At the ML-HSE06 level, Sc3Ge6N11 (space group P4bm) shows an electronic contribution to the dielectric constant of 5.06.
According to ML-r2SCAN, Cs2HgPb intermetallic (space group Cmcm) has an E_f of -0.32 eV atom⁻¹.
According to ML-r2SCAN+rVV10, TeO (space group I4/mmm) has a bulk modulus K of 75 GPa.
According to ML-r2SCAN, La6SiTe5 (space group P-3m1) has a shear modulus G of 28.8 GPa.